# Output of a DFT surrogate for real and hypothetical materials

When a ZrSi2(001) [Cmcm]/BN(100) [F-43m] stack, lattice match 2 is calculated with ML-r2SCAN+rVV10 with HSE06 band edges (remark: this method failed a lab check), the n-type Schottky barrier height is 3.1 eV.
We ran ML-r2SCAN+rVV10 with HSE06 band edges on a VH2(111) [Fm-3m]/BaSnF6(11-20) [R-3] stack (remark: this method failed a lab check) and found that its n-type Schottky barrier height is 1.0 eV.
When a Co(10-11) [P63/mmc]/SrZn2P2(0001) [P-3m1] stack is calculated with ML-r2SCAN+rVV10 with HSE06 band edges (remark: this method failed a lab check), the n-type Schottky barrier height is 0.5 eV.
When an Al(100) [Fm-3m]/LiC(112) [Immm] stack is calculated with ML-r2SCAN+rVV10 with HSE06 band edges (remark: this method failed a lab check), the n-type Schottky barrier height is 0.7 eV.
We ran ML-r2SCAN+rVV10 with HSE06 band edges on an Yb(100) [Fm-3m]/GeSb2Te4(0001) [R-3m] stack (remark: this method failed a lab check) and found that its n-type Schottky barrier height is -0.1 eV.
We ran ML-r2SCAN+rVV10 with HSE06 band edges on P42/mnm TaO2(100) on I4/mmm Ca2ZnN2(110), fit 2 (remark: this method failed a lab check) and found that its n-type Schottky barrier height is 0.3 eV.
When a FeNi3(111) [Pm-3m]/KCl(100) [Fm-3m] stack, lattice match 2 is calculated with ML-r2SCAN+rVV10 with HSE06 band edges (remark: this method failed a lab check), the n-type Schottky barrier height is 2.5 eV.
When a NdCd(110) [Pm-3m]/LiF(100) [Fm-3m] stack is calculated with ML-r2SCAN+rVV10 with HSE06 band edges (remark: this method failed a lab check; 4f levels left out), the n-type Schottky barrier height is 4.4 eV.